Estimates, from a fitted model

# ML-estimated formation enthalpy [eV/atom]; ML-estimated thermal conductivity k [W/(m K)]; ML-estimated Knoop hardness [GPa]
Al₁₁Mn₃ = -0.22 5.5 5.9
Ni₇Ir₂Y₂ [Fd3̄m, cubic] = -0.40 19.3 6.6
P₂Te = -0.05 5.6 3.09
SbIO = -0.93 1.51 1.41
Na₆AsSe₅I = -1.01 0.68 1.02
GaCsH₄ = -0.25 1.77 1.03
Bi₂NiB₂O₇ = -1.86 1.93 6.2
CLLC (Cs₂LiLaCl₆) = -2.51 0.67 0.81
Rb1.44Mn1.9Ti6.1O16 = -2.98 2.10 8.4
Pd₇SnRb₃ = -0.22 18.1 2.35
GePt₃ = -0.40 1.50 3.25
Ni₂NBr = -0.22 11.1 3.69
WCa₂S₅ = -1.43 1.63 2.37
MoNiSr₂S₆ = -1.27 1.04 3.09
Ga₃Nb₃LaRb₃O₁₅ = -2.69 1.30 7.0
LiMn3 = -0.07 8.3 3.96